Estimates, from a fitted model

For each compound: ML-estimated hardness [GPa]; ML-estimated average volume per atom [Å³]; ML-estimated Debye temperature [K]; ML-estimated enthalpy of formation [eV/at.]
Si0.3P0.7: 8.3 16.31 500 -0.22
ScI3: 1.03 38.3 130 -1.40
Cd0.3Sn0.7Te: 0.76 30.8 180 -0.33
Cd3O4: 4.30 13.53 300 -1.10
LiNb2GaO7: 7.5 12.22 460 -2.64
Co11.49Mo1.51: 4.27 11.44 470 0.00
Ta3Al: 9.7 17.35 240 -0.16
RhNi2W2: 7.6 13.26 400 -0.13
Al0.96Ga8.04Rh2: 4.95 16.27 310 -0.41
Na2YZn2As3: 3.25 21.9 290 -0.73
Se1.04Si1.83Ge0.1: 3.92 23.5 300 -0.27
TbScS3: 3.49 21.0 330 -2.28
AgCoPdSn: 3.41 15.61 270 -0.17
In0.7B0.3P: 6.4 20.6 360 -0.21
CeN2: 12.0 12.97 450 -1.33
B2Rh: 17.1 8.92 590 -0.26